Estimates, from a fitted model

Columns: ML-estimated Debye temperature [K]; ML-estimated bulk modulus [gigapascals]; ML-estimated atomic volume [Å³]
Ti₄.₂Y₀.₈Pb₃ = 269, 94, 20.9
Nb₀.₈Hf₀.₂ (Im3̄m, #229) = 229, 151, 18.82
DySnAu4 = 171, 115, 19.57
Au₀.₄Ag₀.₆ = 204, 132, 16.95
FePt₂Te₂ = 182, 71, 20.0
Te2Ir0.455Au0.455 = 184, 52, 25.9
Re3Ge6.9Ga0.1 = 426, 177, 15.47
AgAlGeO₄ = 329, 79, 14.25
KSmP₂O₇ = 374, 47.8, 14.46
Cs₂NiS₂ = 149, 18.8, 33.1
ZrSiPd (I4₁md, #109) = 437, 173, 16.26
Mg2Pd3 = 302, 119, 15.36
Co₀.₁Pd₀.₉ = 291, 191, 14.42
CoRu₂Si₃ (C2/m, #12) = 499, 217, 12.46
Zr₀.₃₁Ta₀.₆₉C₀.₉₆ = 622, 301, 11.47
SrAu13 = 163, 138, 18.41